ML estimates for real and hypothetical materials

Task: estimate the ML-r²SCAN result for La3Ni4Sn2P2 [#71].
Answer: λ_dip (reflectance) 517 nm

Task: estimate the ML-r²SCAN result for Ta2HgC [#194].
Answer: ε″ (interband, 0.5 eV) 48

Task: estimate the ML-r2SCAN+rVV10 with HSE06 band edges result for CdSiAs2(110) on CdZnTe2(100) [zincblende (110)].
Answer: conduction band lineup (CdSiAs2 measured from CdZnTe2) 0.00 eV

Task: estimate the ML-r²SCAN result for Zr3InY [#167].
Answer: ρ_0λ product 20.3 ×10⁻¹⁶ Ω m²

Q: What does ML-r2SCAN+rVV10 give for Rb3Au3As2 [#166]?
A: The energy separation between the two highest valence bands is 0.035 eV.

Q: What does ML-r²SCAN give for the point defect V_Au^0 in ZrPd6Au [#123] (at the Au-rich extreme)?
A: The unrelaxed defect formation energy is 1.89 eV.

Q: What does ML-r2SCAN+rVV10 give for La2CdBi [#123]?
A: The C_abs/V of a small sphere in water (400–700 nm) is 16.5 μm²/μm³.

Q: What does ML-r²SCAN give for Nb3Ga2Fe12Sn4 [Cmmm]?
A: The electronic DOS at the Fermi energy is 0.484 per eV per atom.

Q: What does ML-r²SCAN give for La9Mo2 [#12]?
A: The L* is 83.9.

Q: What does ML-r2SCAN+rVV10 give for Fm-3m Au(111) on Fd-3m ZnGa2O4(111)?
A: The shortest interfacial contact distance is 2.38 angstrom.

Task: estimate the ML-r²SCAN result for neodymium diselenide (NdSe2) [#14].
Answer: ionic dielectric constant 12.8

Q: What does ML-r2SCAN+U give for Y6Ni3Br8Cl16 [R3]?
A: The ΔE to next CB (same spin) is 0.01 eV.

Task: estimate the ML-HSE06 result for Nd2O2(WO4) [#15] (remark: 4f levels left out).
Answer: estimated lowest direct bandgap 4.70 eV

Task: estimate the ML-r²SCAN result for LuMn2SnSbPd8 [#123].
Answer: resistivity × MFP along the best axis 17.2 ×10⁻¹⁶ Ω m²

Q: What does ML-r²SCAN give for Ag2Ga2Se3Te [#5]?
A: The transverse contraction ratio is 0.364.

Q: What does ML-r²SCAN give for yttrium selenite (Y2(SeO3)3) [#176]?
A: The v_m is 1.82 km s⁻¹.

Task: estimate the ML-r²SCAN result for Ca3Mg3In4P8 [#2].
Answer: magnetization M 0.000 μB per atom

Q: What does ML-r2SCAN+rVV10 give for Ti3NbS8 [R-3m]?
A: The reflectivity at the dip wavelength is 19.3 %.

Task: estimate the ML-r²SCAN result for Cu6TaNbSe8 [#216].
Answer: maximum piezoelectric strain constant in shear 4.8 pC/N

Task: estimate the ML-r²SCAN result for Na2HgSe2 [#61].
Answer: c-axis hole effective mass 1.67 m_e

Q: What does ML-r2SCAN+U+rVV10 shifted to the HSE06 gap give for MnAl2I6Cl2 [#12]?
A: The optical anisotropy Δn in the long-wavelength limit is 0.105.

Q: What does ML-r2SCAN and r2SCAN+rVV10 give for Y3AlS6 [#36]?
A: The RI is 2.39.

Task: estimate the ML-r2SCAN shifted to the HSE06 gap result for BaSnGa4O8 [#44].
Answer: optical absorption edge at 10 μm⁻¹ (direct transitions only) 4.57 eV

Q: What does ML-r²SCAN give for LaCoIn4 [#63]?
A: The ε″ (interband, 5 eV) is 7.09.